ML-r²SCAN gives Ce2AsAl in Fm-3m, cubic an optical reflectivity R at 650 nm of 45.3 %.

ML-r²SCAN+rVV10 predicts that Y2GaP in Cmcm, orthorhombic has an optical reflectivity R at 650 nm of 39.6 %.

ML-r²SCAN gives VMnB2 in Pnma, orthorhombic an optical reflectivity R at 650 nm of 55.6 %.

ML-r²SCAN predicts that Mn4Mg5 in I4/mmm has an optical reflectivity R at 650 nm of 62.3 %.

ML-r²SCAN+rVV10 predicts that Ca3Au2Bi2 in Immm, orthorhombic has an optical reflectivity R at 650 nm of 45.1 %.

ML-r²SCAN predicts that Sr2La2NiAg3 in Pmmm has an optical reflectivity R at 650 nm of 55.7 %.

ML-r²SCAN predicts that MgGa3 in Pmm2, orthorhombic has an optical reflectivity R at 650 nm of 89.1 %.

ML-r²SCAN predicts that In6Ag8SeS13 in F-43m has an optical reflectivity R at 650 nm of 15.5 %.

ML-r²SCAN gives YMn3Cu2 in P6/mmm, hexagonal an optical reflectivity R at 650 nm of 55.4 %.

ML-r²SCAN predicts that Sr5AuIn2 in Pbam, orthorhombic has an optical reflectivity R at 650 nm of 60.7 %.

ML-r²SCAN gives Ca2MgAl in Fm-3m, cubic an optical reflectivity R at 650 nm of 55.4 %.

ML-r²SCAN gives La2IrZnIn in P21/m, monoclinic an optical reflectivity R at 650 nm of 54.0 %.

ML-r²SCAN gives Ac2Ir3Sn5 in Ibam, orthorhombic an optical reflectivity R at 650 nm of 44.0 %.

ML-r²SCAN gives Si2Pt3Ge in Amm2, orthorhombic an optical reflectivity R at 650 nm of 47.1 %.

ML-r²SCAN gives TiGaCo6PN in P1, triclinic an optical reflectivity R at 650 nm of 55.2 %.

ML-r²SCAN predicts that TiPdNiAl in I4/mmm has an optical reflectivity R at 650 nm of 45.7 %.

ML-r²SCAN predicts that Sc3Ta2PS5 in P63/mmc, hexagonal has an optical reflectivity R at 650 nm of 41.8 %.

ML-r²SCAN predicts that Ca2ZnZr in Fm-3m, cubic has an optical reflectivity R at 650 nm of 60.4 %.

ML-r²SCAN predicts that Mg8Sn in I4/mmm, tetragonal has an optical reflectivity R at 650 nm of 85.5 %.

ML-r²SCAN predicts that CoNi2Sn4 in I4/mmm, tetragonal has an optical reflectivity R at 650 nm of 53.1 %.

ML-r²SCAN gives CaPt2Au8 in P-3 an optical reflectivity R at 650 nm of 60.0 %.

ML-r²SCAN predicts that La2TaN3 in C2/c, monoclinic has an optical reflectivity R at 650 nm of 29.9 %.

ML-r²SCAN gives La2Cu3Ga5 in Ibam an optical reflectivity R at 650 nm of 52.7 %.

ML-r²SCAN predicts that Mg15Al4V10In6 in P21/m, monoclinic has an optical reflectivity R at 650 nm of 59.0 %.

ML-r²SCAN gives CuAg2 in C2/m, monoclinic an optical reflectivity R at 650 nm of 91.7 %.

ML-r²SCAN gives Ca15Ga6Pd35Au4 in I4/mmm, tetragonal an optical reflectivity R at 650 nm of 56.8 %.

ML-r²SCAN gives Zr2NiGeSi in C2/m, monoclinic an optical reflectivity R at 650 nm of 50.2 %.

ML-r²SCAN gives ThPt2Al2 in Imm2, orthorhombic an optical reflectivity R at 650 nm of 56.5 %.

ML-r²SCAN gives Ba4In6Ga7AgPt2 in Immm, orthorhombic an optical reflectivity R at 650 nm of 60.3 %.

ML-r²SCAN predicts that Ru2Cu3 in P4/nmm has an optical reflectivity R at 650 nm of 71.9 %.

ML-r²SCAN predicts that Mg2Fe2Rh3 in Fmm2, orthorhombic has an optical reflectivity R at 650 nm of 58.0 %.

ML-r²SCAN predicts that La2HfRh4As3 in P-4m2, tetragonal has an optical reflectivity R at 650 nm of 45.3 %.